# Properties predicted by machine learning (not calculations)

ML-DFT (r2SCAN) predicts that Ga2PdSc2 (P4/mbm) has a 450 nm reflectance of 48.2 %.

ML-r2SCAN+rVV10 gives Bi3Y10Sb3 (P-62m) a 450 nm reflectance of 38.1 %.

ML-DFT (r2SCAN) gives Ti2HgSe4 (P2/m) a 450 nm reflectance of 30.9 %.

ML-DFT (r2SCAN) gives Zr5Zn2Bi (I4/mcm) a 450 nm reflectance of 43.0 %.

ML-DFT (r2SCAN) predicts that Rh2Bi5O12 (C2/m) has a 450 nm reflectance of 23.1 %.

ML-DFT (r2SCAN) gives Mn6O2N (P-31m) a 450 nm reflectance of 40.0 %.

ML-DFT (r2SCAN) gives Li6Sr2P5 (I4/mmm) a 450 nm reflectance of 26.3 %.

ML-r2SCAN+rVV10 predicts that SnLa3Sb2 (Immm) has a 450 nm reflectance of 35.1 %.

ML-DFT (r2SCAN) predicts that Ir2CrZn (Fm-3m) has a 450 nm reflectance of 61.3 %.

ML-DFT (r2SCAN) gives Li3Pt3In2 (Pmmm) a 450 nm reflectance of 53.1 %.

ML-DFT (r2SCAN) predicts that Y2PdGe3Al4 (P-4m2) has a 450 nm reflectance of 55.2 %.

ML-DFT (r2SCAN) gives BiPd3 (Pm-3m) a 450 nm reflectance of 62.5 %.